Estimates, from a fitted model

ML-estimated specific resistance [μΩ cm]:
Fe0.97Co0.03P = 230
PrNiSbO = 350
PSb = 80
SmIr5 = 46
LuScC (P4_2/mmc, no. 131) = 79
Na24Sb136 = 90
Y3Sb = 140
CeSi2NiAl4 = 43
SrRhSi = 40
CePtIn3.83Zn0.17 = 42
EuNiGe2 = 71
Nd4Re6O19 = 280
GeNiZr = 240
SrNi2Hg9 = 36
NdPtAl3 = 37
LaFe1.8As1.84P0.16 = 450
HfZrTaMnMoC5 = 130
LaV0.94Rb0.06Sb3 = 100
Co2CuSe4 = 270
Tb2Mo4Mn3C3 = 90
Fe0.92Al0.08 (P6_3/mmc, no. 194) = 32
Yb2SnPt2 = 30
ZrSiAs = 57
NiPdP = 66
Mn3FeB14 = 100
NdCd3 = 29
Eu2Ho3Si6Ni6Ag10 = 72
Sn3TePd4 = 42